Surrogate-model predictions

Task: estimate the estimated r2SCAN+rVV10 result for a film of ScRh$_3$(111) (Pm$\bar{3}$m) on BaPdS$_2$(110) (Cmcm) (remark: this method failed a lab check: work of separation).
Answer: work of separation 1.85 J/m²

Q: What does estimated r2SCAN+rVV10 give for a film of CuInO$_2$(11$\bar{2}$0) (R$\bar{3}$m) on RuGa$_2$(111) (Fddd)?
A: The work of separation is 2.13 J/m².

Q: What does estimated r2SCAN+rVV10 give for a film of Mo$_2$N(101) (I4$_1$/amd) on Ti$_2$O(01$\bar{1}$1) (P$\bar{3}$m1)?
A: The work of separation is 3.7 J/m².

Q: What does estimated r2SCAN+rVV10 give for a film of YPd$_3$(110) (Pm$\bar{3}$m) on VH$_2$(110) (Fm$\bar{3}$m)?
A: The work of separation is 3.07 J/m².

Task: estimate the estimated r2SCAN+rVV10 result for Sr(001) on B2O3(01−11) (trigonal boria structure) (remark: this method failed a lab check: a work of adhesion's change between two substrates).
Answer: work of separation 0.61 J/m²

Q: What does estimated r2SCAN+rVV10 give for Fm-3m SnTe(100) on Fddd Sc2Se3(001)?
A: The work of separation is 0.56 J/m².

Q: What does estimated r2SCAN+rVV10 give for Pnma BaCu2Se2(001) on Pnnm CaCl2(010)?
A: The work of separation is 0.62 J/m².

Task: estimate the estimated r2SCAN+rVV10 result for a film of TaTe$_4$(100) (P4/mcc) on LaSn$_3$(100) (Pm$\bar{3}$m).
Answer: work of separation 1.15 J/m²

Q: What does estimated r2SCAN+rVV10 give for a film of PtCoO$_2$(01$\bar{1}$2) (R$\bar{3}$m) on Mg$_2$Si(110) (Fm$\bar{3}$m) (remark: this method failed a lab check: work of separation)?
A: The work of separation is 2.29 J/m².

Q: What does estimated r2SCAN+rVV10 give for a film of Ni$_3$P(110) (I$\bar{4}$) on GeTe(11$\bar{2}$0) (R3m) (remark: this method failed a lab check: work of separation)?
A: The work of separation is 1.48 J/m².

Q: What does estimated r2SCAN+rVV10 give for a film of Sb$_2$Te$_3$(0001) (R$\bar{3}$m) on C(111) (Fd$\bar{3}$m)?
A: The work of separation is 1.47 J/m².

Q: What does estimated r2SCAN+rVV10 give for Pm-3m Po(100) on Pm-3m BaZrO3(100) (remark: this method failed a lab check: work of separation)?
A: The work of separation is 0.58 J/m².

Task: estimate the estimated r2SCAN+rVV10 result for C2/m TiO(201) on Pnma CsPbBr3(010) (remark: this method failed a lab check: work of separation).
Answer: work of separation 1.32 J/m²

Q: What does estimated r2SCAN+rVV10 give for P63/mmc MoS2(0001) on Pnma YFeO3(110)?
A: The work of separation is 0.45 J/m².

Q: What does estimated r2SCAN+rVV10 give for a film of Mg(0001) (P6$_3$/mmc) on Ni$_5$Ge$_3$(100) (C2)?
A: The work of separation is 2.44 J/m².

Task: estimate the estimated r2SCAN+rVV10 result for a film of Pt$_3$Ge$_2$(100) (Pnma) on PbS(110) (Fm$\bar{3}$m) (remark: this method failed a lab check: work of separation).
Answer: work of separation 1.6 J/m²

Q: What does estimated r2SCAN+rVV10 give for a film of TiTe$_2$(0001) (P$\bar{3}$m1) on BP(111)A (F$\bar{4}$3m) (remark: this method failed a lab check: work of separation)?
A: The work of separation is 0.6 J/m².

Q: What does estimated r2SCAN+rVV10 give for V(110) on NbB(111) (CrB structure) (remark: this method has passed no lab check, and failed one on pairs that react)?
A: The work of separation is 5.34 J/m².

Q: What does estimated r2SCAN+rVV10 give for Ibam SiS2(100) on Fdd2 PtF4(010)?
A: The work of separation is 0.48 J/m².

Task: estimate the estimated r2SCAN+rVV10 result for I41/a CaWO4(101) on P42/nmc ZrO2(001).
Answer: work of separation 1.19 J/m²

Q: What does estimated r2SCAN+rVV10 give for a film of AgScSe$_2$(0001) (P$\bar{3}$m1) on InGaZnO$_4$(11$\bar{2}$0) (R3m)?
A: The work of separation is 0.96 J/m².

Task: estimate the estimated r2SCAN+rVV10 result for a film of PdGe(111) (Pnma) on Ti$_2$InN(0001) (P6$_3$/mmc).
Answer: work of separation 4.01 J/m²

Q: What does estimated r2SCAN+rVV10 give for a film of Y$_5$Si$_3$(0001) (P6$_3$/mcm) on PtGe$_2$(110) (Pnnm)?
A: The work of separation is 2.75 J/m².

Task: estimate the estimated r2SCAN+rVV10 result for a film of Ge(111) (Fd$\bar{3}$m) on HgF$_2$(111) (Fm$\bar{3}$m).
Answer: work of separation 1.73 J/m²